{"formula": "O in Au at 600 K", "xc": "ML-r2SCAN", "ΔG_seg (bulk → GB) [eV]": -0.37}
{"formula": "chromium in copper at 750 K", "xc": "ML-r2SCAN", "ΔG_seg (bulk → GB) [eV]": -0.30}
{"formula": "oxygen in rhodium at 550 K", "xc": "ML-r2SCAN", "ΔG_seg (bulk → GB) [eV]": -1.19}
{"formula": "cobalt in platinum at 400 K", "xc": "ML-r2SCAN", "ΔG_seg (bulk → GB) [eV]": 0.04}
{"formula": "arsenic in aluminum at 800 K", "xc": "ML-r2SCAN", "ΔG_seg (bulk → GB) [eV]": -0.46}
{"formula": "strontium in copper at 400 K", "xc": "ML-r2SCAN", "ΔG_seg (bulk → GB) [eV]": -2.00}
{"formula": "fluorine in nickel at 850 K", "xc": "ML-r2SCAN", "ΔG_seg (bulk → GB) [eV]": -1.41}
{"formula": "Cr in Au at 500 K", "xc": "ML-r2SCAN", "ΔG_seg (bulk → GB) [eV]": -0.09}
{"formula": "germanium in nickel at 650 K", "xc": "ML-r2SCAN", "ΔG_seg (bulk → GB) [eV]": -0.37}
{"formula": "mercury in silver at 900 K", "xc": "ML-r2SCAN", "ΔG_seg (bulk → GB) [eV]": -0.12}
{"formula": "vanadium in nickel at 750 K", "xc": "ML-r2SCAN", "ΔG_seg (bulk → GB) [eV]": -0.18}
{"formula": "Sr in Ni at 750 K", "xc": "ML-r2SCAN", "ΔG_seg (bulk → GB) [eV]": -2.17}